rhombohedral NaTl(BH₄)₂ (R3̄m, rhombohedral); ML-r2SCAN shifted to the HSE06 gap; n∞ 1.74
Ag2CdGeS4 (I-42m); ML-r²SCAN; polaron-renormalized hole effective mass 1.00 m_0
Y2IrAl (P21/m); ML-r²SCAN; ⟨ε2^inter⟩ (800–2500 nm) 40.9
tetragonal Ni₅AlP (nickel aluminum phosphide) (P4/mmm, tetragonal); ML-r²SCAN; atomization energy per atom 4.84 eV/atom